| compound | symmetry | functional | remark | result |
|---|---|---|---|---|
| Hf6CrNi3Te3Se11 | Cm | ML-r2SCAN+rVV10 | - | plasma frequency 1.13 eV |
| NbBiBaKO6 | F-43m | ML-r2SCAN | - | elastic shear modulus 86 GPa |
| ScBi23Ge2O40 | P1 | ML-r2SCAN | - | ε_s 42.4 |
| amorphous Mo84Hf16 oxynitride with 49% N | - | ML-r2SCAN with HSE06's shift | a learned potential made the glass; this method failed a lab check | predicted band gap energy by the Tauc method 2.88 eV |